ML estimates for real and hypothetical materials

a-Ge47Se30Si14As9 was studied in an ML model of a learned potential, where its density ρ equals 4.4 g/cm3. Within an ML model of a learned potential, a-Al2O3-Y2O3-SiO2-Sc2O3 (molar ratio 39.1:25.2:26.1:9.6) is found to have a density ρ of 3.7 g/cm3. a-Si0.91Sr0.09O1.34N0.38 was studied in an ML model of a learned potential, where its density ρ equals 2.7 g/cm3. Within an ML model of a learned potential, a-SiO2-Ta2O5-Y2O3 (molar ratio 65.8:27.5:6.7) is found to have a density ρ of 4.5 g/cm3. a-La2O3-SrO-SiO2-Ta2O5 (molar ratio 31.7:44.1:17.9:6.2) was studied in an ML model of a learned potential, where its density ρ equals 5.4 g/cm3. Within an ML model of a learned potential, amorphous Te35Sb11Se54 is found to have a density ρ of 5.1 g/cm3. Within an ML model of a learned potential, a-Sb75Si13Ge12 is found to have a density ρ of 5.4 g/cm3. a-SiO2-Sc2O3-MgO (molar ratio 85.7:5.8:8.5) was studied in an ML model of a learned potential, where its density ρ equals 2.3 g/cm3. a-Si0.74Sc0.19Ti0.07O1.41N0.33 was studied in an ML model of a learned potential, where its density ρ equals 2.7 g/cm3. a-Si0.72Y0.17Sc0.11O1.15N0.47 was studied in an ML model of a learned potential, where its density ρ equals 3.2 g/cm3. Within an ML model of a learned potential, amorphous As61Al26Y13 oxide is found to have a density ρ of 3.6 g/cm3. amorphous Ga25Sb9Te49Se17 was studied in an ML model of a learned potential, where its density ρ equals 5.3 g/cm3.